{"formula": "α-zirconium tungstate", "case": "Al_Zr", "xc": "ML-r2SCAN with HSE06 band edges", "remark": "further charges may be stable", "transition level above valence band (0/-1) [eV]": 1.71}